Estimates from a network trained on simulations.

1. (101)-oriented orthorhombic Li₆LaSb₃ surface (Immm, #71): ML-DFT (r2SCAN) specific surface energy 0.52 J m⁻²
2. (100)-oriented tetragonal Be₂Sn₂SbAs₃ surface (P4/mmm, #123): ML-r2SCAN+rVV10 specific surface energy 0.73 J m⁻²
3. (001)-oriented monoclinic Ba₁₁As₄Se₅ surface (C2, #5): ML-DFT (r2SCAN) specific surface energy 0.52 J m⁻²
4. PmPt4In (F-43m), (111) surface: ML-DFT (r2SCAN) specific surface energy 1.36 J m⁻²
5. (010)-oriented orthorhombic La₂Ni₂Cu surface (Immm, #71): ML-r2SCAN+rVV10 specific surface energy 1.18 J m⁻²
6. (201̄)-oriented monoclinic Ca₄Te₃S₂ surface (C2/m, #12): ML-DFT (r2SCAN) specific surface energy 0.32 J m⁻²
7. (201)-oriented tetragonal MgTl₂I₄ surface (P4₂/mbc, #135): ML-DFT (r2SCAN) specific surface energy 0.12 J m⁻²
8. LuOsPd (Pnma), (011) surface: ML-DFT (r2SCAN) specific surface energy 1.84 J m⁻²